Machine-learning estimates, not calculations

[estimated r2SCAN] SiC [P63mc], As_int in charge state -1, 4H: migration barrier = 1.68 eV